Estimated by a model fitted to DFT

With ML-r²SCAN+rVV10, we obtain for a TiO(201̄)/Zr₂InN(0001) stack a work of separation of 2.79 J/m².

With ML-r²SCAN+rVV10, we obtain for Fm-3m Mg2Ge(111) on R-3m KLaTe2(0001) a work of separation of 0.48 J/m².

With ML-r²SCAN+rVV10, we obtain for a HfTe₅(010)/Fe(110) stack a work of separation of 1.52 J/m².

With ML-r²SCAN+rVV10, we obtain for a Rb₂PtS₂(001)/Rh₂O₃(010) stack a work of separation of 0.74 J/m².

With ML-r²SCAN+rVV10, we obtain for a LaSb(100)/AgAlTe₂(110) stack (remark: this method failed a lab check: work of separation) a work of separation of 0.69 J/m².

With ML-r²SCAN+rVV10, we obtain for F-43m SiC(111)B on P-3m1 ZrS2(0001) a work of separation of 0.7 J/m².

Calculations on a Sn(110)/TaRu(110) stack with ML-r²SCAN+rVV10 yield a work of separation of 2.87 J/m².

Calculations on a K₂PtS₂(011)/BaGeO₃(001) stack with ML-r²SCAN+rVV10 yield a work of separation of 0.69 J/m².

With ML-r²SCAN+rVV10, we obtain for a Ni₃Si(111)/PtGe₂(110) stack a work of separation of 2.52 J/m².

Calculations on a Cr(110)/WC(112̄0) stack with ML-r²SCAN+rVV10 yield a work of separation of 4.75 J/m².

With ML-r²SCAN+rVV10, we obtain for a PrH₂(110)/Ir₂Si(001) stack a work of separation of 3.2 J/m².

Calculations on a Ce(001) coating on Mo₂C(110) with ML-r²SCAN+rVV10 (remark: this method has passed no lab check, and failed one on pairs that react) yield a work of separation of 3.95 J/m².